Values estimated by a neural network for materials that may not exist.

| formula | symmetry | system | functional | remark | (1+/0) defect level above the top of the valence band [eV] |
|---|---|---|---|---|---|
| Sc2Cu2Sn2RuO11 | C2/m | tin vacancy (VSn) | ML-r2SCAN with HSE06 band edges | further charges may be stable | 0.52 |